Formula	Space group	System	Theory	κ_lat (grain size 100 nm) [W m⁻¹ K⁻¹]
cubic Ce₃Au₃Sb₄	I4̄3d	T = 300 K	ML-r²SCAN	1.01
orthorhombic Sr₃MgGe₂	Ibam	T = 300 K	ML-r²SCAN	1.16